Machine-learning estimates, not calculations

Nb₂AlC(0001) [P6₃/mmc] on LiC(112) [Immm]; ML-r2SCAN+rVV10 (remark: this method failed a lab check: work of separation); work of separation 2.9 J m⁻²
Pm-3m Sr3SnO(100) on Fm-3m Al(100); ML-r2SCAN+rVV10; work of separation 1.4 J m⁻²
TiAl(110) [P4/mmm] on Cr₃Si(100) [Pm3̄n]; ML-r2SCAN+rVV10; work of separation 3.8 J m⁻²
Ru₇B₃(0001) [P6₃mc] on Ti(0001) [P6₃/mmc]; ML-r2SCAN+rVV10; work of separation 6.3 J m⁻²
TiB₂(101̄2) [P6/mmm] on Mg₃Sb₂(101̄1) [P3̄m1]; ML-r2SCAN+rVV10 (remark: this method failed a lab check: work of separation); work of separation 1.8 J m⁻²
W(100) [Pm3̄n] on BaS(100) [Fm3̄m]; ML-r2SCAN+rVV10 (remark: this method failed a lab check: work of separation); work of separation 1.4 J m⁻²
Ima2 Ba2In2O5(100) on I4/mmm Sr2TiO4(001); ML-r2SCAN+rVV10; work of separation 1.5 J m⁻²
K(100) [Im3̄m] on Mo₂B(001) [I4/mcm]; ML-r2SCAN+rVV10; work of separation 1.3 J m⁻²
HoRh(110) [Pm3̄m] on TiSi(210) [Pnma]; ML-r2SCAN+rVV10; work of separation 2.8 J m⁻²
Cu(111) bonded to TiSi₂(111) (C49 type); ML-r2SCAN+rVV10 (remark: this method has passed no lab check, and failed one on pairs that react); work of separation 2.9 J m⁻²
ScPdSb(100) [F4̄3m] on PbTe(100) [Fm3̄m]; ML-r2SCAN+rVV10; work of separation 1.4 J m⁻²
Fm-3m ErAs(100) on R-3 CaMgC2O6(10-14); ML-r2SCAN+rVV10 (remark: this method failed a lab check: work of separation); work of separation 0.6 J m⁻²
P63/mcm Zr5Ge3(0001) on Cmcm ZrTe5(010); ML-r2SCAN+rVV10; work of separation 2 J m⁻²
InBi(001) [P4/nmm] on YB₁₂(100) [Fm3̄m]; ML-r2SCAN+rVV10; work of separation 1 J m⁻²
IrO₂(110) [P4₂/mnm] on KBr(110) [Fm3̄m]; ML-r2SCAN+rVV10 (remark: this method failed a lab check: work of separation); work of separation 1.1 J m⁻²
Cu₃Au(100) [Pm3̄m] on Ta₄AlC₃(0001) [P6₃/mmc]; ML-r2SCAN+rVV10; work of separation 4.5 J m⁻²
NdPt₂(110) [Fd3̄m] on Rh(110) [Fm3̄m]; ML-r2SCAN+rVV10; work of separation 4.2 J m⁻²
Au(111) [Fm3̄m] on Bi₂Ru₂O₇(110) [Fd3̄m]; ML-r2SCAN+rVV10; work of separation 1.3 J m⁻²
Fm-3m TaN(100) on I4/mcm Zr2Ni(110); ML-r2SCAN+rVV10; work of separation 3.3 J m⁻²
TbMg(100) [Pm3̄m] on MoB(001) [I4₁/amd]; ML-r2SCAN+rVV10; work of separation 3.4 J m⁻²
Pm-3n Nb3Te(100) on P4/mbm Hf3Ge2(100); ML-r2SCAN+rVV10; work of separation 4 J m⁻²
Ir(111) bonded to fluorite-structured CdF₂(110); ML-r2SCAN+rVV10 (remark: this method failed a lab check: a work of adhesion's change between two substrates); work of separation 1.1 J m⁻²
P63/mmc Os(0001) on I4/mcm W5Si3(100); ML-r2SCAN+rVV10; work of separation 3.5 J m⁻²
PtSn₂(111) [Fm3̄m] on Sr₃As₄(010) [Fdd2]; ML-r2SCAN+rVV10 (remark: this method failed a lab check: work of separation); work of separation 0.9 J m⁻²